Estimated by a model fitted to DFT

wurtzite AlN, Zn_Al-Cr_i complex / estimated HSE06 (remark: shallow levels aren't counted) / ε(+2/+1) − E_V: 0.94 eV
C, Pd_C + V_C complex carrying total charge +2, diamond-cubic / ML-predicted HSE06 / hopping barrier for long-range diffusion: 8.67 eV
rutile SnO2, complex of a copper substitutional on tin and the vanadium interstitial / estimated HSE06 (remark: shallow levels aren't counted) / trap level Et − Ev (-1/0): 2.63 eV
HfO2 (Pca21), K occupying one Hf site and substitutional O on the Hf site on neighbouring sites / ML-estimated HSE06 / binding energy (attraction positive) for K_Hf(-3) + O_Hf(-4) → K_Hf–O_Hf(-7): -0.28 eV
α-quartz SiO2, P_Si substitution paired with a K_i interstitial / ML-HSE06 / binding energy (Fermi level at mid-gap): -1.16 eV
bixbyite Sc2O3, Mo-on-Sc substitution adjacent to the Na_Sc substitutional defect / estimated HSE06 (remark: shallow levels aren't counted) / -1/-2 thermodynamic level (from VBM): 4.82 eV
zinc-blende InP, Sn-on-In substitution paired with Ti occupying one In site at nearest-neighbour distance / surrogate HSE06 / binding energy (positive if they attract) (between neutral defects): -0.01 eV
β-Si3N4 (P63/m), substitutional manganese on the silicon sublattice paired with an iron interstitial / estimated HSE06 (remark: shallow levels aren't counted) / transition level above valence band (+2/+1): 0.42 eV
LaAlO3 (R-3c), vanadium migration by the interstitial mechanism, rhombohedral, charge +1 / estimated DFT-r2SCAN / migration barrier: 1.63 eV
4H-SiC, chromium atom at an interstitial site paired with a potassium atom at an interstitial site / ML-estimated HSE06 (remark: shallow levels aren't counted) / +2/+1 charge-state transition energy above the VBM: 1.82 eV
MgO (Fm-3m), complex of a B atom occupying a Mg site and Mn substituting for Mg / estimated HSE06 / defect-pair binding energy for B_Mg(0) + Mn_Mg(0) → B_Mg–Mn_Mg(0): 1.39 eV
LiTaO3 (R3c), Be in interstitial configuration carrying total charge +2, rhombohedral / estimated r2SCAN / activation energy for migration: 1 eV
monoclinic Ga2O3, complex of a nitrogen atom occupying an oxygen site and a N_i interstitial / surrogate HSE06 / binding energy (positive if they attract) (between neutral defects): 1.61 eV
wurtzite GaN, interstitial Ni atom paired with a single Si atom replacing Ga at nearest-neighbour distance / ML-estimated HSE06 / binding energy (Fermi level at mid-gap): -0.23 eV
bixbyite In2O3, Al occupying one In site next to the Ca-on-In substitution / ML-predicted HSE06 / pair binding energy (Al_In(+1) + Ca_In(0) → Al_In–Ca_In(+1)): 0.53 eV
bulk 2H-WS2, interstitial As atoms [+3] / ML-estimated r2SCAN / rate-limiting migration barrier: 1.43 eV